Machine-learning estimates for real and hypothetical materials.

When the (001) face of monoclinic Zr₆Si in C2/m is calculated with ML-r2SCAN, the surface energy is 1.76 J/m². We ran ML-HSE06 with spin–orbit coupling on Zn0.0625Mg0.9375Te/Hg0.3125Zn0.4375Mg0.25Te on Zn0.3125Mg0.6875Te(001) (remark: this method failed a lab check) and found that its hole barrier from the first layer into the second is -0.69 eV. We ran ML-r²SCANh on triclinic ZnSc₄CaO₈ in P1 and found that its static dielectric constant is 18.2. We ran ML-HSE06 on monoclinic Hf₃GeO₈ in P2 (remark: without LO-TO splitting) and found that its highest zone-center phonon frequency is 802 cm⁻¹. When Ca(110) on top of KNdS₂(101̄4) is calculated with ML-r²SCAN+rVV10 with HSE06 band edges (remark: this method failed a lab check; 4f levels left out), the electron barrier is 0.13 eV. We ran ML-r²SCAN with HSE06 band edges on Eu on Sr's site in Sr2DyNbO6 in P21/c (in the growth that favours it most) (remark: further charges may be stable) and found that its formation energy with Fermi level in mid gap is -0.52 eV. When monoclinic PdRuNb₂Ge₂ in C2 is calculated with ML-r2SCAN, the estimated band gap is 0.43 eV. We ran ML-r²SCAN+rVV10 on ML SnSe₂ on a Ru(101̄0) electrode and found that its unrelaxed work of separation is 6.08 J/m². When Tb on Cd's site in BeCdSn2As4 in I-4 is calculated with ML-HSE06 (remark: further charges may be stable; 4f levels left out), the transition level above valence band (+1/0) is 0.81 eV. When the V_P⁰ defect in monoclinic YErLa₂P₄ in P2/m (P-rich) is calculated with ML-r2SCAN, the formation energy is 2.89 eV. When the (001) surface of Li2MoO3S in C2/m (from the bulk band edges) is calculated with ML-r2SCAN, the ionization potential is 6.76 eV. We ran ML-r²SCAN+rVV10 on orthorhombic CoLiS₂ in Pna2₁ and found that its bulk modulus is 53 GPa. We ran ML-r2SCAN on monoclinic Ni₄Fe₄Zn₃Y₃Ca₃ in P2 and found that its plasma frequency is 2.04 eV. We ran ML-DD-RSH-CAM on the Cl_O defect in monoclinic lanthanum calcium oxyborate (Ca₄LaO(BO₃)₃) in Cm (remark: further charges may be stable) and found that its transition level above valence band (0/-1) is 7.10 eV. We ran ML-r2SCAN on orthorhombic FeCr₁₂Hf₃SiGe₁₂ in Cmcm (remark: without LO-TO splitting) and found that its highest zone-center phonon frequency is 366 cm⁻¹. We ran ML-r2SCAN on monoclinic SrMnGe₃Ir₃ in Cm and found that its formation energy is -0.52 eV per atom.